Rough figures, taken from calculations and perturbed at random

- silicon, N-on-Si substitution next to interstitial Ni: approximate HSE06 (remark: the host may rearrange around N_Si–Ni_i(0); the host may rearrange around N_Si–Ni_i(-1)) position of the 0/-1 level above the VBM 0.87 eV
- wurtzite GaN (P63mc), C on N's site next to Sc on Ga's site: approximate HSE06 +3/0 transition level relative to the CBM (downward) 3.07 eV